# Predictions of a model fitted to DFT

[ML-DFT-HSE06] Ba7Pd(BO3)6 (space group R-3, #148): ε∞ = 3.4